# Values estimated by a neural network for real and hypothetical materials (not simulated directly)

monoclinic Hf4MgN5 in C2/m, (201) face
functional: ML-r²SCAN
surface energy: 2.0 J/m2

Mg0.6Al0.4O1.2 glass
functional: ML-r²SCAN
remark: a learned potential made the glass
static dielectric constant: 9

monoclinic barium ditelluride in C2/m, (20-1) face, from the bulk band edges
functional: ML-r2SCAN+rVV10
ionization energy: 4.6 eV

GaSb/ZnS0.5625Te0.4375 heterostructure, (110) orientation, at the in-plane lattice constant of InAs
functional: ML-HSE06+SOC
remark: this method failed a lab check
hole barrier from the first layer into the second: 1.0 eV

amorphous Nb65La35 oxide
functional: ML-r2SCAN with HSE06's shift
remark: a learned potential made the glass; this method failed a lab check
predicted Tauc gap: 4.5 eV

Al0.9375Ga0.0625As/In0.0625Ga0.9375As0.8125P0.1875 heterostructure, (001) orientation, at the in-plane lattice constant of In0.0625Al0.9375As
functional: ML-HSE06+SOC
remark: this method failed a lab check
electron barrier from the first layer into the second: -0.2 eV

tetragonal TiAlN2(001) [rock salt (100)] on ZnAl2C2(0001) [P-3m1]
functional: ML-r2SCAN+rVV10 with HSE06 band edges
remark: this method failed a lab check
electron barrier: 0.6 eV

monoclinic In9Pt2 in P21/c, neutral In-site vacancy, μ_In at the In-rich limit
functional: ML-r²SCAN
formation energy: 0.6 eV

GaAs0.6875Sb0.3125/In0.125Al0.0625Ga0.8125As0.6875Sb0.3125 heterostructure, (001) orientation, at the in-plane lattice constant of GaP0.75Sb0.25
functional: ML-HSE06+SOC
remark: this method failed a lab check
hole barrier from the first layer into the second: 0.0 eV

GeSiAs2 in Pca21
functional: ML-r2SCAN+rVV10
hole mass: 0.5 m_e

cubic calcium monoaluminate in Im-3m, interstitial H atom, at the defect's most favorable μ limit
functional: ML-r2SCAN with HSE06 band edges
remark: further charges may be stable
formation energy with Fermi level in mid gap: 1.4 eV

CaAg4Si2 in Cmmm, (110) surface
functional: ML-r²SCAN
surface energy: 1.0 J/m2

tetragonal Al2SnLa in I4/mmm, (102) face
functional: ML-r²SCAN
surface energy: 0.8 J/m2

amorphous Sc65Pb20Ta15 oxynitride with 17% N
functional: ML-r2SCAN+rVV10
remark: a learned potential made the glass
Young's modulus: 105 GPa

trigonal gallium orthovanadate in P3121
functional: ML-r²SCAN
hole mass: 9 m_e

tetragonal AlAsS4 in P-42c, (110) face
functional: ML-r²SCAN
ionization energy: 6.4 eV

Ia-3 Gd2O3(110) on R-3m TlBiS2(10-14), fit 2
functional: ML-r2SCAN+rVV10
remark: this method failed a lab check
work of separation: 0.9 J/m²

C2/m As2Te3(100) on Immm K2PtS2(011)
functional: ML-r2SCAN+rVV10 with HSE06 band edges
valence offset (film less substrate): -0.1 eV

tetragonal lithium rhenate(VII) in I41/a, (114) face, from the bulk band edges
functional: ML-r²SCAN
ionization energy: 8.6 eV

trigonal Bi3Ni5HfTe7 in P-3m1, (10-11) face
functional: ML-r²SCAN
surface energy: 0.4 J/m2

Cr(110)/LaOCl(001) (matlockite type) interface
functional: ML-r2SCAN+rVV10 with HSE06 band edges
electron barrier: 1.4 eV

β-Al0.75In0.5Ga0.75O3/β-Al1.25Ga0.75O3 on β-Ga2O3(001)
functional: an ML model of a dielectric-dependent hybrid+SOC
remark: this method failed a lab check
electron barrier from the first layer into the second: 1.0 eV

Ru3Al on amorphous HfSiO4
functional: ML-r²SCAN
remark: a learned potential made the glass; this method failed a lab check
effective work function: 4.5 eV

rhombohedral RhBa2Li in R3m
functional: ML-GGA-PBEsol
phonon-limited resistivity at 300 K: 45 μΩ cm